crystal, symmetry, theory, LSPR quality factor −ε′/ε″ (λ = 633 nm)
tetragonal Sn4MoAl, No. 123, ML-r2SCAN, 0.0
orthorhombic La4TbAl5Pd7Pt2, No. 38, ML-r2SCAN, 0.2
orthorhombic AgSn2BiTe4, No. 42, ML-r²SCAN+rVV10, 0.1
Co6Ge2Pt, P-62m, ML-r2SCAN, 0.2
monoclinic MgPdSi, No. 14, ML-r2SCAN, 0.1
tetragonal MgCuAg, No. 129, ML-r2SCAN, 3.6
orthorhombic La2Mn3Sn5, No. 72, ML-r2SCAN, 0.0
tetragonal Sr2Ag3ZnGa4, No. 115, ML-r2SCAN, 1.1
monoclinic MgAgInGe, No. 8, ML-r2SCAN, 0.1
rhombohedral LiNi3Ga4, No. 166, ML-r2SCAN, 0.1
LaPr3Y4Zr4, Cmce, ML-r2SCAN, 0.3
tetragonal CrRh5Cu2, No. 139, ML-r2SCAN, 0.7
tetragonal AgMg8, No. 139, ML-r2SCAN, 2.7
tetragonal Sr2CuRu4Sn3, No. 115, ML-r2SCAN, 0.2
rhombohedral ScMg8Pt6, No. 148, ML-r2SCAN, 0.3
Sc6Cu4Ni5Pt3Au, R3m, ML-r2SCAN, 0.2